* InBa4O5F (Immm), (112) surface: ML-r2SCAN E_surf 0.69 J m-2
* Rh8Zn3 (310) surface (C2/c): ML-r2SCAN+rVV10 E_surf 2.33 J m-2
* Fe5Ru3 (321) surface (Im-3m): ML-r2SCAN E_surf 2.80 J m-2
* IrMn4Th12 (211) surface (Im-3m): ML-r2SCAN E_surf 1.22 J m-2